{"compound": "AgAlO2", "space_group": "R-3m", "system": "substitutional vanadium impurity at the Al site", "method": "ML-r²SCAN with HSE06 band edges", "remark": "further charges may be stable", "(0/-1) defect level above the top of the valence band [eV]": 2.94}
{"compound": "Mg2HfO4", "space_group": "C2/m", "system": "substitutional Cu impurity at the Mg site (CuMg)", "method": "ML-HSE06", "remark": "further charges may be stable", "(0/-1) defect level above the top of the valence band [eV]": 3.32}
{"compound": "C6H6N4O4", "space_group": "Cc", "system": "C-on-N antisite defect (CN)", "method": "ML-r²SCAN with HSE06 band edges", "remark": "further charges may be stable", "(0/-1) defect level above the top of the valence band [eV]": 2.07}
{"compound": "DyTa3O9", "space_group": "Pnma", "system": "substitutional Mn impurity at the Ta site (MnTa)", "method": "ML-HSE06", "remark": "further charges may be stable; 4f levels left out", "(0/-1) defect level above the top of the valence band [eV]": 0.31}
{"compound": "wadeite-type Tl2TiSi3O9", "system": "Si-on-Ti antisite defect (SiTi)", "method": "ML-r²SCAN with HSE06 band edges", "remark": "further charges may be stable", "(0/-1) defect level above the top of the valence band [eV]": 3.90}
{"compound": "CaMg(AsO4)F", "space_group": "C2/c", "system": "Zr on As's site", "method": "ML-HSE06", "remark": "further charges may be stable", "(0/-1) defect level above the top of the valence band [eV]": 1.83}
{"compound": "As2O3", "space_group": "P-1", "system": "As-site vacancy (VAs)", "method": "ML-HSE06", "remark": "further charges may be stable", "(0/-1) defect level above the top of the valence band [eV]": 1.48}
{"compound": "Sr2Po7Bi2PdO21", "space_group": "P-6m2", "system": "substitutional F impurity at the O site (FO)", "method": "ML-HSE06", "remark": "further charges may be stable", "(0/-1) defect level above the top of the valence band [eV]": 2.14}